Ag1 N1 Se1 Zr1 (R3m, No. 160) | ML-DFT-HSE06 | predicted VBM–CBM gap 1.66 eV
Ba5P3 (C2/m) | ML-DFT-HSE06 | predicted VBM–CBM gap 0.00 eV
Sr2NiNb2O8 (C2/c) | ML-DFT-HSE06 | predicted VBM–CBM gap 4.59 eV
F3 Mo1 O1 (P212121, No. 19) | ML-DFT-HSE06 | predicted VBM–CBM gap 1.99 eV
Al3 Hf1 Ni1 Rh2 Ti2 (Amm2, No. 38) | ML-DFT-HSE06 | predicted VBM–CBM gap 0.00 eV
C20H22Cl2Ta2O6MnMo2 (P-1) | ML-DFT-HSE06 | predicted VBM–CBM gap 3.08 eV
Ba2InAs3Se7S (P-1) | ML-DFT-HSE06 | predicted VBM–CBM gap 1.94 eV
Cs1 Ga5 Te8 (I-4m2, No. 119) | ML-DFT-HSE06 | predicted VBM–CBM gap 1.06 eV
Mn1 O5 Se2 (P212121, No. 19) | ML-DFT-HSE06 | predicted VBM–CBM gap 4.10 eV
Ba2 O8 Sn3 (P21/m, No. 11) | ML-DFT-HSE06 | predicted VBM–CBM gap 3.77 eV
Bi1 O5 Sr1 V1 (P1, No. 1) | ML-DFT-HSE06 | predicted VBM–CBM gap 4.15 eV
As3 Sb9 Sc4 Sr6 Zr2 (P4/nmm, No. 129) | ML-DFT-HSE06 | predicted VBM–CBM gap 0.00 eV